Machine-learning estimates, not calculations

bixbyite diindium trioxide, Si(In)–B(In) / ML-HSE (remark: shallow levels aren't counted) / (+2/+1) double donor level above the valence band 0.76 eV